Surrogate-model predictions (not first-principles results)

ML-r2SCAN+rVV10 run on CrSbS3 (Pnma), (101) surface, from the bulk band edges finished: ionization potential = 5.2 eV
ML-r2SCAN+U run on TlBa2Hg2F11 (#139), (101) face, from the bulk band edges finished: ionization potential = 7.7 eV
ML-r2SCAN+rVV10 run on Rb2BeSiTe4 (#82), (110) face, from the bulk band edges finished: ionization potential = 4.3 eV
ML-HSE06 run on C6H10NO5P (Cm), (100) surface, from the bulk band edges finished: ionization potential = 6.6 eV
ML-r2SCAN run on alpha-La(IO3)3, (010) face, from the bulk band edges finished: ionization potential = 7.4 eV
ML-HSE06 run on Ca3Mn2Bi6Se14 (P21/c), (10-1) surface, from the bulk band edges finished: ionization potential = 5.0 eV
ML-r2SCAN run on Li2SnS2 (#164), (01-11) face, from the bulk band edges finished: ionization potential = 4.1 eV
ML-r2SCAN+U run on Ir2O3 (iridium(III) oxide) (#167), (10-11) face, from the bulk band edges finished: ionization potential = 5.8 eV
ML-r2SCAN run on Ti3Cd3Fe3O14 (P63/mmc), (10-13) surface, from the bulk band edges finished: ionization potential = 5.9 eV
ML-HSE06 run on BaSrCa2S4 (Imma), (110) surface, from the bulk band edges finished: ionization potential = 5.1 eV
ML-r2SCAN run on CdAlIO6 (#163), (11-20) face, from the bulk band edges finished: ionization potential = 8.4 eV
ML-r2SCAN run on MgAlSiO4(OH) (#14), (110) face, from the bulk band edges finished: ionization potential = 7.8 eV